Estimates, from a fitted model

# ML-estimated atomic volume [Å^3]; ML-estimated formation enthalpy [eV/atom]; ML-estimated Debye θ [K]
Nd2Co3Mo5 = 16.82, -0.02, 248
RbPO2 = 18.64, -2.19, 242
CsTeHSe2O8 = 15.84, -1.20, 235
AgV2P3O12 = 12.04, -2.31, 477
Ba3Ga10Cl2O17 = 15.08, -2.43, 381
K2RuBr5NO = 28.2, -1.01, 136
BaCuGe2O7 = 14.57, -1.98, 334
IrSi2 = 15.04, -0.50, 307
CuTi2Zn2I3O2 = 22.0, -1.36, 192
Mn2V6Cu6O23 = 12.49, -1.87, 392
GeH4O10S2 = 10.38, -1.42, 404
Ti0.5W0.5C = 10.15, -0.61, 688
Tl2GeI6O18 = 16.01, -0.56, 209
Na5GdC4O12 = 12.26, -2.13, 403
Bi0.73Lu0.27VO4 = 13.59, -2.24, 323
NdH3(SiO2)3 = 13.09, -2.38, 384